Estimates, from a fitted model

# ML-estimated lattice parameter [ångströms]; ML-estimated Debye temperature Θ_D [K]; ML-estimated enthalpy of formation [eV per atom]; ML-estimated melting point [kelvins]; ML-estimated volume per atom [Å³ per atom]
Ba<sub>2.88</sub>Ca<sub>0.12</sub>GdInS<sub>6</sub> (R-3c) | 12.05, 238, -2.06, 1700, 26.3
BMo<sub>3</sub>S<sub>2</sub> (P4<sub>1</sub>32) | 7.96, 411, -0.56, 1900, 14.00
Ti1.93Nb3.07AlC4 (P63/mmc) | 3.109, 633, -0.77, 2600, 12.22
B<sub>6</sub>S (R-3m) | 6.191, 1216, -0.43, 2400, 8.79
intermetallic Li<sub>2</sub>CeMg (Fm-3m) | 7.41, 244, -0.03, 700, 25.2
CaEu2Ge2O7 (P-421m) | 7.90, 361, -2.79, 1700, 15.14
Eu<sub>0.049</sub>Y<sub>0.784</sub>Lu<sub>0.147</sub>VBi<sub>0.02</sub>O<sub>4</sub> (I4<sub>1</sub>/amd) | 7.30, 442, -3.16, 2000, 13.44
Gd<sub>2</sub>AlSbO<sub>7</sub> (Fd-3m) | 9.88, 529, -3.16, 2100, 11.75